Machine-learning estimates, not calculations

At the estimated HSE06 level, S on O's site next to Ta on Al's site in α-Al2O3 (R-3c) shows a binding energy for S_O^{×} + Ta_Al^{•} -> (S_O-Ta_Al)^{•} (positive means attraction) of 0.37 eV.

According to ML-predicted HSE06, the Sb-Be pair (Sb_Al–Be_Al) in wurtzite aluminum nitride (P63mc) has a binding energy for neutral pair from neutral constituents (positive means attraction) of 3.34 eV.

According to surrogate HSE06, the vacancy-P pair (V_O–P_Sn) in tetragonal stannous oxide has a binding energy for n-type limit, E_F = E_c (positive means attraction) of 0.42 eV.

At the ML-estimated HSE06 level, Be on B's site next to Cl on N's site in BN (F-43m) shows a binding energy for neutral pair from neutral constituents (positive means attraction) of 6.45 eV.